Estimated by a model fitted to DFT

Pt(001) on KCl(001) (rock salt structure) | surrogate r²SCAN+rVV10 (remark: this method failed a lab check: a work of adhesion's change between two substrates) | W$_{sep}$: 0.54 J/m^2
Im$\bar{3}$m Li(100) on a Pn$\bar{3}$m SiC$_{2}$N$_{4}$(100) substrate | surrogate r²SCAN+rVV10 (remark: this method failed a lab check: work of separation) | W$_{sep}$: 1.92 J/m^2
Cmcm Sr$_{3}$Sn$_{2}$O$_{7}$(100) on a F$\bar{4}$3m GaAs(110) substrate | surrogate r²SCAN+rVV10 | W$_{sep}$: 0.55 J/m^2
F$\bar{4}$3m BeS(111)B on a R3m InSe(0001) substrate | surrogate r²SCAN+rVV10 | W$_{sep}$: 0.39 J/m^2
Al(111) deposited on X2 oxyorthosilicate-type Y$_{2}$SiO$_{5}$(001) | surrogate r²SCAN+rVV10 (remark: this method failed a lab check: a work of adhesion's change between two substrates) | W$_{sep}$: 0.98 J/m^2
Pmc2$_{1}$ AlGaN$_{2}$(100) [wurtzite (11-20)] on a Cmc2$_{1}$ K$_{2}$S$_{3}$(010) substrate | surrogate r²SCAN+rVV10 | W$_{sep}$: 0.91 J/m^2
Pnnm CuSe$_{2}$(001) on a Pnnm InS(010) substrate | surrogate r²SCAN+rVV10 (remark: this method failed a lab check: work of separation) | W$_{sep}$: 0.61 J/m^2
P6/mmm YGa$_{2}$(0001) on a Pm$\bar{3}$m VRh$_{3}$(110) substrate | surrogate r²SCAN+rVV10 | W$_{sep}$: 4.11 J/m^2
Fm$\bar{3}$m CsH(100) on a P2$_{1}$/c ZrO$_{2}$(110) substrate | surrogate r²SCAN+rVV10 | W$_{sep}$: 0.93 J/m^2
Pm-3n Mo3Ga(110) on P4mm BaTiO3(210) | surrogate r²SCAN+rVV10 (remark: this method failed a lab check: work of separation) | W$_{sep}$: 2.39 J/m^2
Cmc2$_{1}$ Cs$_{2}$Se$_{3}$(010) on a P4/nmm BaZrN$_{2}$(001) substrate | surrogate r²SCAN+rVV10 | W$_{sep}$: 0.5 J/m^2
Pm-3n W(100) on Fm-3m Cs2ZrCl6(100) | surrogate r²SCAN+rVV10 (remark: this method failed a lab check: work of separation) | W$_{sep}$: 0.44 J/m^2
P$\bar{3}$1m CaSb$_{2}$O$_{6}$(10$\bar{1}$1) on a R$\bar{3}$m KErS$_{2}$(0001) substrate | surrogate r²SCAN+rVV10 | W$_{sep}$: 0.52 J/m^2
R$\bar{3}$c Al$_{2}$O$_{3}$(0001) on a P$\bar{3}$m1 PtS$_{2}$(0001) substrate | surrogate r²SCAN+rVV10 | W$_{sep}$: 0.48 J/m^2
I4/mmm NbGa$_{3}$(101) on a R$\bar{3}$c Ni$_{3}$C(01$\bar{1}$2) substrate | surrogate r²SCAN+rVV10 | W$_{sep}$: 4.07 J/m^2
Fm$\bar{3}$m Au(100) on a P6/mmm YCo$_{5}$(10$\bar{1}$0) substrate | surrogate r²SCAN+rVV10 | W$_{sep}$: 3.09 J/m^2
Pm$\bar{3}$m LaCd(110) on a P$\bar{4}$m2 Ga$_{2}$AsP(100) [zincblende (110)] substrate | surrogate r²SCAN+rVV10 (remark: this method failed a lab check: work of separation) | W$_{sep}$: 2.13 J/m^2
P$\bar{6}$m2 ZrTe(10$\bar{1}$0) on a Pnma PtSi(100) substrate | surrogate r²SCAN+rVV10 | W$_{sep}$: 0.82 J/m^2
P6$_{3}$/mmc TiSe(10$\bar{1}$0) on a P2$_{1}$3 RhSi(100) substrate | surrogate r²SCAN+rVV10 | W$_{sep}$: 1.53 J/m^2
Pbcn W$_{2}$C(101) on an Immm RbO(001) substrate | surrogate r²SCAN+rVV10 (remark: this method failed a lab check: work of separation) | W$_{sep}$: 0.44 J/m^2
Fm$\bar{3}$m HfC(100) on a Pm$\bar{3}$m YB$_{6}$(110) substrate | surrogate r²SCAN+rVV10 | W$_{sep}$: 2.64 J/m^2
Pm$\bar{3}$m YB$_{6}$(111) on a Pm$\bar{3}$m ScAl$_{3}$(100) substrate | surrogate r²SCAN+rVV10 | W$_{sep}$: 2.09 J/m^2
I4/mmm NbGa$_{3}$(001) on a Fm$\bar{3}$m Au(111) substrate | surrogate r²SCAN+rVV10 | W$_{sep}$: 2.52 J/m^2
P2$_{1}$3 PdGa(110) on a Pm$\bar{3}$m CsPbF$_{3}$(100) substrate | surrogate r²SCAN+rVV10 (remark: this method failed a lab check: work of separation) | W$_{sep}$: 0.64 J/m^2
I$\bar{4}$2d CuBS$_{2}$(101) on a Fm$\bar{3}$m LiCl(100) substrate | surrogate r²SCAN+rVV10 | W$_{sep}$: 0.38 J/m^2
P4/nmm BaHfN2(001) on Fm-3m CaO(100) | surrogate r²SCAN+rVV10 | W$_{sep}$: 0.59 J/m^2
Pm-3m NiAl(110) on Fd-3m Lu2Sn2O7(110) | surrogate r²SCAN+rVV10 (remark: this method failed a lab check: work of separation) | W$_{sep}$: 1.54 J/m^2
P6/mmm HfB2(11-20) on P63/mcm Nb5N6(10-10) | surrogate r²SCAN+rVV10 | W$_{sep}$: 4.05 J/m^2
P$\bar{3}$m1 ZrTe$_{2}$(0001) on a R3m CsGeI$_{3}$(11$\bar{2}$0) substrate | surrogate r²SCAN+rVV10 (remark: this method failed a lab check: work of separation) | W$_{sep}$: 0.15 J/m^2
I4/mmm HfH$_{2}$(101) on an I$\bar{4}$2m Zr$_{3}$GeO$_{8}$(001) substrate | surrogate r²SCAN+rVV10 (remark: this method failed a lab check: work of separation) | W$_{sep}$: 1.73 J/m^2
I4/mmm In(110) on R-3 BaSnF6(10-10) | surrogate r²SCAN+rVV10 (remark: this method failed a lab check: work of separation) | W$_{sep}$: 0.25 J/m^2
P4/nmm PaAs$_{2}$(001) on a Fm$\bar{3}$m HgF$_{2}$(111) substrate | surrogate r²SCAN+rVV10 (remark: this method failed a lab check: work of separation) | W$_{sep}$: 2.61 J/m^2